Estimates for ideal, clean interfaces

| compound | functional | remark | result |
|---|---|---|---|
| NiB (010) on LiC (101) | surrogate r²SCAN+rVV10 | this method failed a lab check: work of separation | interface separation energy 0.66 J m-2 |
| Ti3Se4 (11-20) on Ba2PbO4 (110) | surrogate r²SCAN+rVV10 | this method failed a lab check: work of separation | interface separation energy 1.08 J m-2 |
| LuPd (110) on Hf5Ge3 (10-10) | surrogate r²SCAN+rVV10 | - | interface separation energy 3.03 J m-2 |
| Pt5Se4 (001) on Mn2Au (001) | surrogate r²SCAN+rVV10 | - | interface separation energy 2.26 J m-2 |
| Fe3Si (110) on YbSi2 (10-11) | surrogate r²SCAN+rVV10 | - | interface separation energy 2.67 J m-2 |
| Au (111) on PdCu3 (100) | surrogate r²SCAN+rVV10 | - | interface separation energy 3.2 J m-2 |
| film of Ce (111) on Sn-terminated 211 MAX-structured Zr2SnC (0001) | surrogate r²SCAN+rVV10 | this method has passed no lab check, and failed one on pairs that react | work of interfacial separation per unit area 2.8 J m-2 |
| Fm-3m HfC(100) on Im-3m Ta(111) | surrogate r²SCAN+rVV10 | - | interface separation energy 3.63 J m-2 |
| TaN (10-10) [P-62m] on NiSi (011) | surrogate r²SCAN+rVV10 | - | interface separation energy 3.92 J m-2 |
| Pm-3m TmIn3(110) on P63/mmc Nd(0001) | surrogate r²SCAN+rVV10 | - | interface separation energy 2.04 J m-2 |
| CoPt (001) on triclinic HfZrO4 (001) [baddeleyite (001)] | surrogate r²SCAN+rVV10 | this method failed a lab check: work of separation | interface separation energy 2.07 J m-2 |
| Pm-3m HoHg(100) on P6/mmm ThNi2(0001) | surrogate r²SCAN+rVV10 | - | interface separation energy 3.71 J m-2 |
| GaP (111)A on GaAs (111)B | surrogate r²SCAN+rVV10 | - | interface separation energy 2.61 J m-2 |
| CaO2 (001) on CaMoO4 (001) | surrogate r²SCAN+rVV10 | - | interface separation energy 0.52 J m-2 |
| Pd2Ge (11-21) on Hf (0001) | surrogate r²SCAN+rVV10 | - | interface separation energy 3.92 J m-2 |
| Pm-3m ThTe(100) on Pm-3m CuAu3(100) | surrogate r²SCAN+rVV10 | - | interface separation energy 3.78 J m-2 |